Estimates only: a machine-learned model predicted what each named method would give, and no value below is a calculation or measurement. Some random noise has been added.

For reference, the ML-estimated hybrid DFT (HSE06) binding energy of the added interstitial for one boron atom in an interstitial position trapped by a vacancy decorated with two N on adjacent substitutional sites in diamond-cubic Ge (#227) (remark: all defects neutral) is about 3.83 eV.
With the ML-estimated hybrid DFT (HSE06) functional, the interstitial binding energy (relative to the existing neutral cluster and a distant neutral interstitial, positive if bound) for the complex formed when niobium at an interstitial site joins a vacant site bordered by two Si in substitutional positions in Ge works out to 3.7 eV.
When sulfur occupying one Ge site at an interface site in the ScNi2Ga/Ge(100) stack (remark: an idealized interface) is treated with ML-estimated DFT (r2SCAN), the interfacial segregation energy is -3.0 eV.
For an interface holding sulfur at 0.60 monolayer coverage between Pd(111) and baddeleyite-structured HfO2(111) (remark: this method failed a lab check: a work of adhesion's change between two substrates), ML-estimated r²SCAN+rVV10 gives the work of adhesion (energy per area to part the interface into relaxed surfaces, leaving the impurity where the energy is lower) as 0.3 J/m^2.
The ML-estimated r²SCAN+rVV10 relaxed work of separation (cost per unit area of detaching the film, with the impurity on the more favourable face) for Ba(110) on Sc2O3(110) with fluorine impurities at 1.0e15 cm⁻² trapped beneath the film (remark: this method failed a lab check: a work of adhesion's change between two substrates) is 1.31 J/m^2.
[ML-estimated hybrid DFT (HSE06)] The association energy (> 0 is attractive) for neutral defects for As on Si's site next to La on Si's site in zinc-blende SiGe (F-43m, an ordered alloy) is 1.5 eV.
Applied to interstitial platinum trapped by a monovacancy with four Mg substituted in its first shell in diamond cubic Si (Fd-3m), ML-estimated hybrid DFT (HSE06) gives the trapping energy (energy released when the neutral cluster binds one more neutral interstitial) as 2.8 eV.
If ML-estimated hybrid DFT (HSE06) is used for Ge containing the chromium interstitial attached to the dopant-decorated vacancy MgV, the resulting sequential binding energy (energy with which the preformed neutral cluster holds one further neutral interstitial) is about 2.5 eV.
[ML-estimated hybrid DFT (HSE06)] The binding energy E$_b$ (neutral pair from neutral constituents, positive if bound) for substitutional lanthanum complexed with interstitial boron in α-Ge is 2.5 eV.
This section concerns the NiAl(110)/Sc-terminated ScB2(11-21) interface with silicon at a coverage of 0.57 ML (remark: this method has passed no lab check, and failed one on pairs that react), whose interfacial work of separation (both surfaces relaxed, impurity retained by the one that binds it more strongly) in ML-estimated r²SCAN+rVV10 is about 2.42 J/m^2.
Within the ML-estimated DFT (r2SCAN) approximation, the relaxed film-substrate work of separation for Rh(111) on PtSi(011) with an amount of aluminum equivalent to 0.67 ML where the two meet (remark: not checked against measurements) takes the value 2.6 J/m^2.
Modelling Pt on Ge's site next to Sb on Ge's site in zinc-blende SiGe (F-43m, an ordered alloy) with ML-estimated hybrid DFT (HSE06), one finds that the Eb (energy cost of separating the pair) for neutral defects is 1.4 eV.
In ML-estimated hybrid DFT (HSE06), the association energy for neutral defects (positive = bound) associated with Pd on Ge's site next to Pd on Ge's site in zinc-blende SiGe (F-43m, an ordered alloy) is 0.4 eV.
The predicted binding energy (positive if they attract) (between neutral defects) for chromium in an interstitial position neighboring silver in an interstitial position (Cr_i–Ag_i) in zincblende SiGe (compositionally ordered alloy), using ML-estimated hybrid DFT (HSE06), is 0.6 eV.
ML-estimated hybrid DFT (HSE06) predicts the E_bind (neutral defects, positive = bound) for the complex formed by gold substituting for silicon and a vanadium interstitial defect in zinc blende SiGe (compositionally ordered alloy) to be 2.3 eV.
